Estimates, from a fitted model

# ML-estimated band gap [eV]; ML-estimated formation enthalpy [eV/at.]; ML-estimated Debye temperature [K]; ML-estimated mean atomic volume [Å^3]; ML-estimated fusion temperature [K]
Tl3FeBr5, 2.53, -0.87, 117, 31.9, 652
Pb0.84Sr0.16Te, 0.55, -0.56, 171, 33.9, 1216
Na2Se5O2, 2.12, -0.71, 183, 22.9, 566
BaAg2SnO4, 2.10, -1.55, 241, 16.57, 1326
AlV2BiO8, 2.43, -2.35, 398, 12.80, 1273
Ag2SnBOF7, 3.78, -2.21, 226, 13.36, 725
CrK(PS3)2 (P2/c), 1.75, -0.74, 226, 22.8, 1023
CsAl(SO3)2, 6.45, -2.08, 323, 15.70, 969
ErSbO4, 4.27, -2.70, 421, 12.51, 2036
Tl1.2Cs0.8TeBr6, 2.23, -0.86, 111, 35.4, 757
SrYAgSe3 (Cmcm), 2.24, -1.71, 227, 25.3, 1507
MgBeI4, 5.05, -0.96, 137, 35.6, 716
Bi8.95Ga0.05S6O7.5, 1.33, -0.90, 210, 19.32, 1106
SrSeF, 1.96, -2.88, 273, 21.4, 1281
ScAgP1.92W0.08Se6, 1.50, -0.62, 186, 24.3, 1055
Ga4Se7, 2.13, -0.78, 234, 24.8, 1254
K2IrS3, 1.27, -0.91, 225, 24.2, 1120
Lu2MnZnO6, 2.17, -2.90, 406, 10.93, 1885
Rb2CsSmF6, 9.11, -3.51, 207, 22.1, 1231
In2SnTe3, 0.46, -0.37, 168, 31.1, 849
Cd0.9991V0.0009Se, 1.76, -0.74, 180, 28.1, 1522
Bi0.42Br0.58OF, 3.35, -0.98, 188, 16.50, 562
Li2B2Se7, 2.24, -0.50, 202, 21.0, 733
Li2Mo2O7, 3.54, -2.14, 354, 12.95, 891
Sr3BaMnO6 (R-3c), 2.05, -2.84, 389, 14.95, 2060
K4BiAs3Se7, 1.15, -0.69, 167, 30.0, 833
Nd1.48Sm0.52Se3, 1.48, -2.15, 234, 26.0, 1837
CdSiAg2S4, 2.72, -0.57, 230, 21.9, 1206
Be0.63Hg0.37Se, 2.02, -0.62, 248, 20.5, 1295
AsCsNa2, 0.70, -0.50, 174, 30.2, 871
NaSrLaSeS2, 3.22, -2.16, 263, 26.5, 1577
NaGe2O4 (Pnma), 4.67, -2.03, 483, 11.60, 1292